Estimates for ideal, clean interfaces

According to ML-predicted r²SCAN+rVV10, Pnma GeS(001) on P-31m PbSb2O6(10-12) has a work of separation of 0.9 J/m².
According to ML-predicted r²SCAN+rVV10, Ni3C(10-14) deposited on bcc W(110) has a work of separation of 4.93 J/m².
At the ML-predicted r²SCAN+rVV10 level, Zn(10-10) deposited on NbTe2(20-1) shows a work of separation of 0.62 J/m².
According to ML-predicted r²SCAN+rVV10, Pd3Sn(111) deposited on TiAl(101) has a work of separation of 3.86 J/m².
According to ML-predicted r²SCAN+rVV10, Hf(10-10) deposited on RuAl2(101) (remark: this method failed a lab check: work of separation) has a work of separation of 3.73 J/m².
According to ML-predicted r²SCAN+rVV10, AuSn(0001) deposited on Os(0001) has a work of separation of 3.13 J/m².
According to ML-predicted r²SCAN+rVV10, Sb(0001) deposited on HfN(001) (rock salt structure) (remark: this method has passed no lab check, and failed one on pairs that react) has a work of separation of 1.24 J/m².
According to ML-predicted r²SCAN+rVV10, Pbcn Mo2C(101) on Im-3m Na(110) has a work of separation of 1.45 J/m².
At the ML-predicted r²SCAN+rVV10 level, P63/mmc Co(0001) on Pm-3m Na3OCl(110) (remark: this method failed a lab check: work of separation) shows a work of separation of 0.6 J/m².
At the ML-predicted r²SCAN+rVV10 level, YbIn(110) deposited on VH2(111) shows a work of separation of 1.88 J/m².
According to ML-predicted r²SCAN+rVV10, WSe2(0001) deposited on MgSe(100) has a work of separation of 0.32 J/m².
At the ML-predicted r²SCAN+rVV10 level, P2/c GdTaO4(010) on Cmcm MgTi2O5(001) shows a work of separation of 1.19 J/m².
According to ML-predicted r²SCAN+rVV10, Pa(110) deposited on Bi2Se3O10(110) (remark: this method failed a lab check: work of separation) has a work of separation of 6.48 J/m².
According to ML-predicted r²SCAN+rVV10, SrAg5(0001) deposited on PtSe2(0001) has a work of separation of 1.09 J/m².
At the ML-predicted r²SCAN+rVV10 level, LaYO3(100) deposited on orthorhombic SrZrO3(001) shows a work of separation of 2.71 J/m².
According to ML-predicted r²SCAN+rVV10, Fm-3m NbN(100) on Pm-3m YZn(100) has a work of separation of 2.62 J/m².